Learned estimates of DFT results for possibly hypothetical materials.

Q: What does ML-r²SCAN+rVV10 give for amorphous Si70Ca17Al13 oxynitride with 33% N (remark: a learned potential made the glass)?
A: The ΔE$_f$ is -2.41 eV/atom.

Q: What does ML-r²SCAN+rVV10 give for amorphous tungsten-silicon (9 at.% W and 91 at.% Si, density 2.411 g/cm³) (remark: a learned potential made the glass)?
A: The ΔE$_f$ is 0.27 eV/atom.